Machine-learning estimates, not calculations

Pm-3m MgAu(110) on R-3c LaAlO3(10-14)
functional: estimated r²SCAN+rVV10
remark: this method failed a lab check: work of separation
work of separation: 1.02 J/m²

I-42d CuGaSe2(101) on Cmcm KCuO2(110)
functional: estimated r²SCAN+rVV10
work of separation: 0.35 J/m²